Estimates for ideal, clean interfaces

Formula; Theory; Remark; Ideal work of separation [J/m2]
rhombohedral CaSnF₆(011̄2) on hexagonal InGaO₃(0001); ML-estimated r2SCAN+rVV10; -; 0.95
tetragonal CoGa₃(001) on tetragonal AgGaSe₂(101); ML-estimated r2SCAN+rVV10; this method failed a lab check: work of separation; 1.34